Estimates only: a machine-learned model predicted what each named method would give, and no value below is a calculation or measurement. Some random noise has been added.

Density functional theory with surrogate DFT-HSE06 puts the complex binding energy (neutral pair from neutral constituents, positive means attraction) for interstitial Hf neighboring interstitial Sc (Hfᵢ–Scᵢ) in zinc blende SiGe (long-range-ordered alloy) at 1.6 eV.
In the surrogate r2SCAN+rVV10 description of Cr(110) on α-cristobalite-structured SiO₂(101) with 4.1 atoms/nm² of Si trapped beneath the film (remark: this method failed a lab check: a work of adhesion's change between two substrates), the relaxed work of separation (cost per unit area of detaching the film, with the impurity on the more favourable face) is about 0.3 J/m².
What does surrogate DFT-HSE06 give for the interstitial trapping energy (energy before capture minus energy after, neutral charge states throughout) of an interstitial F atom held at a complex of one vacancy and four Sn on adjoining lattice sites in diamond cubic Si (Fd-3m)? 0.70 eV.
For the binding energy (positive if bound) for neutral pair from neutral constituents for a S substitutional neighboring O in an interstitial position in silicon-I, the surrogate DFT-HSE06 value is 1.0 eV.
Density functional theory with surrogate DFT-HSE06 puts the overall binding energy for the vacancy-centred N2Se2V cluster in silicon-I (remark: all defects neutral) at 10.5 eV.
[surrogate DFT-HSE06] The binding energy (separated minus paired, all defects neutral) for one Cr atom in place of a host Mo atom and an adsorbed Ti atom in adjacent positions in the single-layer MoSe₂ lattice is about 2.90 eV.
In this work, the segregation energy (minimum dopant energy over interface sites minus its energy within the semiconductor) for Au at an interstitial site placed at the La (fcc)-on-Ge(111) interface (remark: an idealized interface) at the surrogate DFT-r2SCAN level is -4.32 eV.
In the case of CuAu(101) on SnO₂(101) with 2.9e14 H atoms per square centimetre between them (remark: not checked against measurements), the interfacial work of separation (both surfaces relaxed, impurity retained by the one that binds it more strongly) from surrogate DFT-r2SCAN is 0.8 J/m².
Surrogate DFT-r2SCAN relaxed interfacial work of separation for TiN(001) on Mo₂C(111) with 7.5 Si atoms per square nanometre between them (remark: not checked against measurements): about 0.91 J/m².
When a Sb–Zn defect pair (Sb_{Zn}–Zn_{i}) in ZnO is treated with surrogate DFT-HSE06, the association energy (isolated defects minus complex) for neutral pair from neutral constituents is about 0.15 eV.
Applied to an interstitial Ti atom in the interfacial region of Zr₃Au/Si(110) (remark: an idealized interface), surrogate DFT-r2SCAN gives the interface segregation energy (lowest-energy interface site minus semiconductor bulk site) as -2.0 eV.
Q: What is the surrogate DFT-HSE06 binding energy (positive if they attract) (between neutral defects) for a defect pair of Ni at an interstitial site and a Se-on-Ge substitution in zinc-blende Si0.5Ge0.5 (an ordered alloy)? A: about 0.9 eV.
Based on surrogate DFT-r2SCAN, the interfacial work of separation for Sn(100) on ZnO(101̄0) with a sheet density of 1.2e15 O atoms per cm² trapped beneath the film (remark: not checked against measurements) is estimated at about 0.16 J/m².
The interfacial segregation energy (energy at the preferred interface site, taking the semiconductor interior as zero) for Hf at an interstitial site at the plane of contact between Al (fcc) and SiGe(001) (remark: an idealized interface), according to surrogate DFT-r2SCAN, is -2.7 eV.
For Be at a site normally held by Si at the boundary between Si(001) and a film of a-Sc₀.₉Hf₀.₁O₁.₅₅ (remark: an idealized interface; a learned potential made the glass), surrogate DFT-r2SCAN gives the solute segregation energy (energy with the dopant at its preferred interface site less that with it in the semiconductor) as -1.17 eV.
Surrogate DFT-HSE06 puts the binding energy E_b for neutral pair from neutral constituents (> 0 is attractive) for the In_{Ti}-O_{i} associate in tetragonal STO at about 0.7 eV.
Based on surrogate DFT-HSE06, the binding energy (positive if they attract) (between neutral defects) for the aluminum-carbon pair (Alᵢ–Cᵢ) in rutile SnO₂ is estimated at about 1.14 eV.
